About these data: all values are estimated by a machine-learned model of the named method and are neither calculated nor measured. Some random noise has been added.

Evaluating the Eb (neutral pair from neutral constituents, positive = bound) for Si on Al's site next to interstitial Cr in α-Al2O3 (R-3c) with ML-predicted hybrid DFT (HSE06) gives 0.8 eV.
With ML-predicted hybrid DFT (HSE06), the binding energy (positive if they attract) (between neutral defects) for a Ni substitutional on Si adjacent to Pd in an interstitial position in hafnon (hafnium orthosilicate) is about 6.09 eV.
Entry for Sr on Hf's site next to interstitial Ru in HfO2 (Pca21): ML-predicted hybrid DFT (HSE06) binding energy of the complex (positive means attraction) for neutral defects = 5.1 eV.
For a complex of a B substitutional on Al and the Sc interstitial (B_Al–Sc_i) in 2H-aluminum nitride, ML-predicted hybrid DFT (HSE06) gives the association energy (isolated defects minus complex) for neutral defects as 2.3 eV.
For a system consisting of Br on N's site next to Zr on Si's site in beta-Si3N4 (P63/m), the ML-predicted hybrid DFT (HSE06) binding energy (positive if they attract) (between neutral defects) is 2.28 eV.
What does ML-predicted hybrid DFT (HSE06) give for the complex binding energy (neutral pair from neutral constituents, energy cost of separating the pair) of the S–Cr complex (S_i–Cr_i) in hexagonal lanthanum oxide (#164)? about 4.7 eV.
According to ML-predicted hybrid DFT (HSE06), the complex binding energy (energy released on pairing) for neutral pair from neutral constituents for Va_Hf–Re_Zr in HZO (Pc, an ordered alloy) equals 2.9 eV.
If you need the binding energy (positive if they attract) (between neutral defects) for interstitial N next to interstitial Ti in bixbyite In2O3 (Ia-3), ML-predicted hybrid DFT (HSE06) gives 4.9 eV.
Density functional theory with ML-predicted hybrid DFT (HSE06) puts the complex binding energy for neutral pair from neutral constituents (isolated defects minus complex) for a vacancy on the arsenic sublattice paired with a bismuth dopant on an indium site in CuAu-I ordered In0.5Ga0.5As (P-4m2, no. 115, ordered alloy structure) at 1.53 eV.
As for a nitrogen interstitial defect neighboring a lithium interstitial defect in zinc-blende gallium monophosphide (F-43m), the binding energy (positive if they attract) (between neutral defects) with ML-predicted hybrid DFT (HSE06) comes out at 1.5 eV.
For reference, the ML-predicted hybrid DFT (HSE06) Eb for neutral defects (positive means attraction) for a Nb-on-Si substitution next to a Cu interstitial defect (Nb(Si)–Cu(i)) in sinoite (Si2N2O) is 1.1 eV.
